Calculated results with some random noise added

| Crystal | Space group | Case | Functional | Remark | Result |
|---|---|---|---|---|---|
| indium monophosphide (InP) | - | Sn on the In site complexed with an In vacancy defect (Sn_In–Vac_In) | approximate hybrid DFT (HSE06) | Sn_In–v_In can rearrange into a lower defect; v_In can rearrange into a lower defect | pair binding energy (Sn_In[+] + Vac_In[2−] → (Sn_In–Vac_In)[−], isolated defects minus complex) 0.29 eV |
| aluminium nitride (AlN) | - | Ge on the Al site complexed with Zn on the Al site (Ge_Al–Zn_Al) | approximate hybrid DFT (HSE06) | - | (0/+) defect level above the top of the valence band 0.8 eV |
| monoclinic hafnium(IV) oxide | #14 | O-vacancy-assisted migration of O-site S, q = 0 | approximate DFT (r2SCAN) | - | migration energy barrier E_m parallel to the (1 0 0) plane 3.16 eV |
| cubic scandium sesquioxide | - | Al on the Sc site complexed with an O vacancy defect (Al_Sc–Vac_O) | approximate hybrid DFT (HSE06) | - | (−/0) defect level above the top of the valence band 6.01 eV |
| θ-Al2O3 | C2/m | Hf on Al's site next to interstitial H | approximate hybrid DFT (HSE06) | - | (0/2+) defect level below the bottom of the conduction band 3.27 eV |
| c-diindium trioxide | - | F on the O site complexed with Sn on the In site (F_O–Sn_In) | approximate hybrid DFT (HSE06) | - | pair binding energy (n-type limit, E_F = E_c, isolated defects minus complex) -0.84 eV |
| gallium mononitride (GaN) | - | Sc on the Ga site complexed with interstitial Be (Sc_Ga–Be_i) | approximate hybrid DFT (HSE06) | - | pair binding energy (E_F = E_v + E_g/2, isolated defects minus complex) 0.14 eV |
| Rh | Fm-3m | Sn migration by the vacancy mechanism, fcc, on Rh's site, paired with a vacancy of Rh | approximate DFT (r2SCAN) | - | 3D migration barrier 1.77 eV |
| tetragonal SrTiO3 | I4/mcm | vacancy of O next to a vacancy of Sr | approximate hybrid DFT (HSE06) | sensitive to the host's soft mode; the perfect host can distort, which the reference lacks; the host may rearrange around v_O–v_Sr(+2) | (0/2+) defect level below the bottom of the conduction band 2.96 eV |
| HfSiO4 | I41/amd | N migration by the interstitial mechanism, zircon-type, charge +3 | approximate hybrid DFT (HSE06) | - | 3D migration barrier 3 eV |
| alpha-quartz SiO2 | P3221 | S on O's site next to interstitial Cu | approximate hybrid DFT (HSE06) | - | pair binding energy (neutral pair from neutral constituents, isolated defects minus complex) 0.77 eV |
| beta-trisilicon tetranitride | - | Hf on the Si site complexed with P on the Si site (Hf_Si–P_Si) | approximate hybrid DFT (HSE06) | - | pair binding energy (neutral pair from neutral constituents, isolated defects minus complex) 0.94 eV |
| gallium monoarsenide (GaAs) | - | Cu on the Ga site complexed with O on the As site (Cu_Ga–O_As) | approximate hybrid DFT (HSE06) | - | pair binding energy (Cu_Ga[2−] + O_As[+] → (Cu_Ga–O_As)[−], isolated defects minus complex) 1.63 eV |
| hafnium zirconate (HfZrO4) | #7 | Mg on the Hf site complexed with Sr on the Hf site (Mg_Hf–Sr_Hf), alloy in an ordered configuration | approximate hybrid DFT (HSE06) | - | pair binding energy (Mg_Hf[2−] + Sr_Hf[2−] → (Mg_Hf–Sr_Hf)[4−], isolated defects minus complex) -0.77 eV |
| 4H-carborundum | #186 | F on the C site (F_C) | approximate hybrid DFT (HSE06) | - | (0/+) defect level above the top of the valence band 2.78 eV |
| bixbyite yttrium sesquioxide | - | Hf on the Y site complexed with an Y vacancy defect (Hf_Y–Vac_Y) | approximate hybrid DFT (HSE06) | the host may rearrange around Hf_Y–v_Y(+2); the host may rearrange around v_Y(+1) | pair binding energy (Hf_Y[+] + Vac_Y[+] → (Hf_Y–Vac_Y)[2+], isolated defects minus complex) 0.36 eV |